formula	method	remark	effective metal work function [eV]
HfO2 covered by crystalline W3Lu	ML-r2SCAN	a learned potential made the glass; this method failed a lab check	3.67
Al2O3 covered by Pb3Ti	ML-r2SCAN	a learned potential made the glass; this method failed a lab check	4.03
HfO2 covered by crystalline Pd3Os, with 4.5 interfacial O atoms per nm²	ML-r2SCAN	a learned potential made the glass; this method failed a lab check	5.61
crystalline TiRe on amorphous ZrO2	ML-r2SCAN	a learned potential made the glass; this method failed a lab check	3.83
ZrO2 covered by crystalline CrNi	ML-r2SCAN	a learned potential made the glass; this method failed a lab check	4.18
Al2O3 covered by crystalline TiAlN2, with 4.5 interfacial O atoms per nm²	ML-r2SCAN	a learned potential made the glass; this method failed a lab check	5.18
AuHf on amorphous Al2O3	ML-r2SCAN	a learned potential made the glass; this method failed a lab check	3.83
crystalline NbTiC2 on amorphous ZrO2 with 2 O/nm² between them	ML-r2SCAN	a learned potential made the glass; this method failed a lab check	4.50
HfO2 covered by Pd3Tc	ML-r2SCAN	a learned potential made the glass; this method failed a lab check	4.61
Al2O3 covered by largely disordered Be3Ni	ML-r2SCAN	a learned potential made the glass; this method failed a lab check	3.98
ZrO2 covered by crystalline HfCaN2	ML-r2SCAN	a learned potential made the glass; this method failed a lab check	3.78
Al2O3 covered by CrPt	ML-r2SCAN	a learned potential made the glass; this method failed a lab check	4.66
HfO2 covered by OsCu	ML-r2SCAN	a learned potential made the glass; this method failed a lab check	4.14
Ta3Au on amorphous ZrO2	ML-r2SCAN	a learned potential made the glass; this method failed a lab check	3.99
ZrO2 covered by Ni3Bi	ML-r2SCAN	a learned potential made the glass; this method failed a lab check	4.24
Al2O3 covered by crystalline NiW, with 2 interfacial O atoms per nm²	ML-r2SCAN	a learned potential made the glass; this method failed a lab check	4.48
ZrO2 covered by La3Ti, with 2 interfacial O atoms per nm²	ML-r2SCAN	a learned potential made the glass; this method failed a lab check	3.51
SiO2 covered by Mg3Fe	ML-r2SCAN	a learned potential made the glass; this method failed a lab check	3.33
BaLa on amorphous ZrO2 with 4.5 O/nm² between them	ML-r2SCAN	a learned potential made the glass; this method failed a lab check	3.47
Al2O3 covered by crystalline IrAg	ML-r2SCAN	a learned potential made the glass; this method failed a lab check	4.76
HfSiO4 covered by crystalline Ti3ScN4, with 4.5 interfacial O atoms per nm²	ML-r2SCAN	a learned potential made the glass; this method failed a lab check	5.13
Al2O3 covered by crystalline ZrAlC2	ML-r2SCAN	a learned potential made the glass; this method failed a lab check	3.54
SiO2 covered by LaSr	ML-r2SCAN	a learned potential made the glass; this method failed a lab check	2.90
HfO2 covered by crystalline NiSi, with 2 interfacial O atoms per nm²	ML-r2SCAN	a learned potential made the glass; this method failed a lab check	4.18